Predictions of a model fitted to DFT for possibly hypothetical materials (not first-principles results):

Compound  Space group  Case  Theory  Ionisation energy [eV]
CrFeBa2O5  Ima2, No. 46  (010) surface, from the bulk band edges  ML-r2SCAN+U  4.64
Ca2CdBiSb  Cmc21  (021) surface, from the bulk band edges  ML-DFT-HSE06  3.39
Sr2GeB2O7  P-42_1m, No. 113  (201) surface, from the bulk band edges  ML-DFT-HSE06  7.06
C12H12N4O7  P3, No. 143  (0001) surface, from the bulk band edges  ML-DFT-r2SCAN  5.77
Sr2SiO4  Pnma, No. 62  (011) surface, from the bulk band edges  ML-DFT-r2SCAN  4.53
YLaO3  Pnma, No. 62  (100) surface, from the bulk band edges  ML-r2SCAN+U  5.75
Bi2GeS4  R-3m, No. 166  (10-11) surface, from the bulk band edges  ML-DFT-HSE06  5.69
TaScCd2O6  P2_1/c, No. 14  (11-3) surface, from the bulk band edges  ML-DFT-HSE06  7.68
HgCd2Te3  P3m1  (11-20) surface, from the bulk band edges  ML-r2SCAN+rVV10  5.25
ScAl3O6  R-3, No. 148  (21-34) surface, from the bulk band edges  ML-DFT-r2SCAN  6.76
K4GeAsP  P2_1/c, No. 14  (100) surface, from the bulk band edges  ML-DFT-HSE06  2.18
Ti3ZrO8  P-1  (102) surface, from the bulk band edges  ML-DFT-r2SCAN  7.29
Al2CuInSe4  I-42m, No. 121  (102) surface, from the bulk band edges  ML-DFT-HSE06  5.63
CsNiF3  Pm-3m  (110) surface, from the bulk band edges  ML-DFT-r2SCAN  7.61
Cr2SiOSe4  C2/m, No. 12  (001) surface, from the bulk band edges  ML-DFT-r2SCAN  5.65
Ba2YLi5S6  C2/m  (100) surface, from the bulk band edges  ML-DFT-r2SCAN  4.51